Estimates for ideal, clean interfaces

At the surrogate r2SCAN+rVV10 level, P4/mmm MnPt(101) on P63/mmc Nb2AlC(0001) shows a work of separation (WoS) of 4.4 J m⁻².
According to surrogate r2SCAN+rVV10, a tetragonal ditantalum boride (101)/silicon carbide (110) (F-43m) stack (remark: this method failed a lab check: work of separation) has a work of separation (WoS) of 3.82 J m⁻².
According to surrogate r2SCAN+rVV10, a tetragonal Mo3B2(100)/cubic SnF3(100) stack (remark: this method failed a lab check: work of separation) has a work of separation (WoS) of 2.58 J m⁻².
At the surrogate r2SCAN+rVV10 level, a cubic lead sulfide (110)/hexagonal Al5C3N(0001) stack shows a work of separation (WoS) of 0.72 J m⁻².
According to surrogate r2SCAN+rVV10, Pb(111) on Si-ended V3Si(111) (A15 structure) (remark: this method has passed no lab check, and failed one on pairs that react) has an interfacial cleavage energy of 1.91 J m⁻².
At the surrogate r2SCAN+rVV10 level, an anti-ThCr2Si2-type Gd2BiO2(103)/hexagonal Zr5Si3(10-11) stack shows a work of separation (WoS) of 2.19 J m⁻².
At the surrogate r2SCAN+rVV10 level, palladium(111)/nickel monosilicide (210) (remark: this method has passed no lab check, and failed one on pairs that react) shows an interfacial cleavage energy of 3.92 J m⁻².
At the surrogate r2SCAN+rVV10 level, a CuAu-type NbIr(101)/α-Ga(111) stack shows a work of separation (WoS) of 3.11 J m⁻².
According to surrogate r2SCAN+rVV10, a cubic calcium(100)/cubic thorium mononitride (100) stack has a work of separation (WoS) of 1.08 J m⁻².
According to surrogate r2SCAN+rVV10, CuZn(110)/tantalum disilicide (10−11) (remark: this method has passed no lab check, and failed one on pairs that react) has an interfacial cleavage energy of 2.8 J m⁻².
According to surrogate r2SCAN+rVV10, Pt3Sn(111)/tungsten disilicide (001) (remark: this method has passed no lab check, and failed one on pairs that react) has an interfacial cleavage energy of 3.56 J m⁻².
According to surrogate r2SCAN+rVV10, a hexagonal molybdenum phosphide (10-10)/trigonal hafnium disulfide (0001) stack (remark: this method failed a lab check: work of separation) has a work of separation (WoS) of 0.41 J m⁻².